a-Fe–Ta–B (62 at.% Fe, 13 at.% Ta and 25 at.% B) was studied in ML-r²SCAN (remark: a learned potential made the glass; the modulus is about 15% above a fully relaxed glass's), where its E-modulus equals 190 GPa.
Within ML-r2SCAN+rVV10, amorphous Ba51Si49 oxynitride with 50% N (remark: a learned potential made the glass) is found to have an E-modulus of 63 GPa.
melt-quenched amorphous aluminum hafnium yttrium oxide (Hf/(Al+Hf+Y) = 0.24, Y/(Al+Hf+Y) = 0.18) was studied in ML-r2SCAN+rVV10 (remark: a learned potential made the glass), where its E-modulus equals 141 GPa.
melt-quenched amorphous Fe–Co–O–H (48 at.% Fe, 29 at.% Co, 8 at.% O and 15 at.% H, 2.526 g/cm3) was studied in ML-r2SCAN+rVV10 (remark: a learned potential made the glass), where its E-modulus equals 194 GPa.
melt-quenched amorphous Sb–Te–S (21 at.% Sb, 60 at.% Te and 19 at.% S) was studied in ML-r2SCAN+rVV10 (remark: a learned potential made the glass), where its E-modulus equals 20.1 GPa.
Within ML-r²SCAN, a-Y–In–B (70 at.% Y, 13 at.% In and 17 at.% B) (remark: a learned potential made the glass; the modulus is about 15% above a fully relaxed glass's) is found to have an E-modulus of 47.0 GPa.
melt-quenched amorphous zinc gallium tin oxide (Ga/(Zn+Ga+Sn) = 0.21, Sn/(Zn+Ga+Sn) = 0.05) was studied in ML-r2SCAN+rVV10 (remark: a learned potential made the glass), where its E-modulus equals 96 GPa.
melt-quenched amorphous tin aluminum tungsten oxide (Al/(Sn+Al+W) = 0.17, W/(Sn+Al+W) = 0.15) was studied in ML-r2SCAN+rVV10 (remark: a learned potential made the glass), where its E-modulus equals 117 GPa.
Within ML-r²SCAN, a-Zr–Ni–Hf (44 at.% Zr, 31 at.% Ni and 25 at.% Hf) (remark: a learned potential made the glass; the modulus is about 15% above a fully relaxed glass's) is found to have an E-modulus of 77 GPa.
Within ML-r2SCAN+rVV10, melt-quenched amorphous zinc gallium hafnium oxide (Ga/(Zn+Ga+Hf) = 0.39, Hf/(Zn+Ga+Hf) = 0.06) (remark: a learned potential made the glass) is found to have an E-modulus of 100 GPa.
Within ML-r2SCAN+rVV10, amorphous Si79Hf21 oxynitride with 26% N (remark: a learned potential made the glass) is found to have an E-modulus of 110 GPa.
Within ML-r2SCAN+rVV10, melt-quenched amorphous IGTO (In:Sn:Ga = 72:14:14) (remark: a learned potential made the glass) is found to have an E-modulus of 112 GPa.
melt-quenched amorphous tantalum zirconium tungsten oxide (Zr/(Ta+Zr+W) = 0.32, W/(Ta+Zr+W) = 0.17) was studied in ML-r2SCAN+rVV10 (remark: a learned potential made the glass), where its E-modulus equals 84 GPa.
Within ML-r2SCAN+rVV10, melt-quenched amorphous zinc gallium silicon oxide (Ga/(Zn+Ga+Si) = 0.29, Si/(Zn+Ga+Si) = 0.09) (remark: a learned potential made the glass) is found to have an E-modulus of 91 GPa.
Within ML-r2SCAN+rVV10, melt-quenched amorphous Mg–Ge–S (18 at.% Mg, 14 at.% Ge and 68 at.% S) (remark: a learned potential made the glass) is found to have an E-modulus of 24.6 GPa.
Within ML-r2SCAN+rVV10, amorphous C67H19Si10O4 at 1.690 g/cm³ (remark: a learned potential made the glass) is found to have an E-modulus of 89 GPa.